Estimates for ideal, clean interfaces

- film of V$_{5}$Si$_{3}$(101) (I4/mcm) on CoSn(0001) (P6/mmm): ML-predicted r²SCAN+rVV10 W$_{sep}$ 4.54 J/m²
- film of Au(111) (Fm$\bar{3}$m) on NdGa$_{2}$(0001) (P6/mmm): ML-predicted r²SCAN+rVV10 W$_{sep}$ 2.76 J/m²
- film of NbTe$_{2}$(10$\bar{1}$) (C2/m) on TiGa$_{3}$(112) (I4/mmm): ML-predicted r²SCAN+rVV10 W$_{sep}$ 0.88 J/m²
- Im-3m Na(111) on P63/mmc ScAl3C3(0001): ML-predicted r²SCAN+rVV10 (remark: this method failed a lab check: work of separation) W$_{sep}$ 1.37 J/m²